ML-r²SCAN+rVV10 predicts that CsCl2F (P4/mmm) has a B/G ratio of 2.7. ML-r2SCAN meta-GGA gives intermetallic ZrMoSc (P4/nmm) a Young's modulus E of 113 GPa. ML-r2SCAN meta-GGA gives the neutral Al vacancy in zinc-blende AlN (Al-rich conditions) a total magnetic moment change ΔM of 3.3 μ_B. ML-r2SCAN meta-GGA predicts that intermetallic Sr₂NiAu₃Zn₄ (P-4m2) has an interband part of Im ε(ω) at a photon energy of 5 eV of 4.3.